Surrogate-model predictions

{"compound": "ZnTe", "space_group": "F-43m", "system": "O migration by the vacancy mechanism, zinc-blende, on Te's site, paired with a vacancy of Te, charge +4", "method": "estimated HSE06 hybrid DFT", "migration barrier [eV]": 1.38}
{"compound": "hexagonal La2O3", "space_group": "P-3m1", "system": "diffusion of interstitial Ni, q=+1", "method": "ML-estimated r2SCAN meta-GGA", "migration barrier [eV]": 0.66}
{"compound": "fluorite-type CaF2", "space_group": "Fm-3m", "system": "diffusion of interstitial Se, q=0", "method": "ML-HSE06 hybrid DFT", "migration barrier [eV]": 0.7}
{"compound": "diamond-cubic Ge", "space_group": "Fd-3m", "system": "diffusion of interstitial Ru, q=+4", "method": "ML-estimated HSE06 hybrid DFT", "migration barrier [eV]": 1.22}
{"compound": "Y2O3", "space_group": "Ia-3", "system": "Ni migration by the interstitial mechanism, bixbyite, charge +1", "method": "ML-estimated r2SCAN meta-GGA", "migration barrier [eV]": 0.96}
{"compound": "diamond-cubic Si", "space_group": "Fd-3m", "system": "diffusion of interstitial Zr, q=0", "method": "ML-r2SCAN meta-GGA", "migration barrier [eV]": 2.28}
{"compound": "zinc-blende AlAs", "space_group": "F-43m", "system": "diffusion of interstitial He, q=0", "method": "ML-estimated r2SCAN meta-GGA", "migration barrier [eV]": 0.93}
{"compound": "rhombohedral YOF", "space_group": "R-3m", "system": "diffusion of interstitial Sb, q=+1", "method": "estimated HSE06 hybrid DFT", "migration barrier [eV]": 1.5}
{"compound": "bixbyite Sc2O3", "space_group": "Ia-3", "system": "diffusion of interstitial Br, q=-1", "method": "surrogate r2SCAN meta-GGA", "migration barrier [eV]": 1.65}
{"compound": "InGaZnO4", "space_group": "P2/m", "system": "Re migration by the interstitial mechanism, ordered crystalline, charge +3", "method": "estimated HSE06 hybrid DFT", "migration barrier [eV]": 1.33}
{"compound": "zircon-type ZrSiO4", "space_group": "I41/amd", "system": "diffusion of interstitial La, q=+3", "method": "ML-estimated HSE06 hybrid DFT", "migration barrier [eV]": 1.44}
{"compound": "In2O3", "space_group": "Ia-3", "system": "Co migration by the interstitial mechanism, bixbyite, charge +1", "method": "estimated r2SCAN meta-GGA", "migration barrier [eV]": 0.85}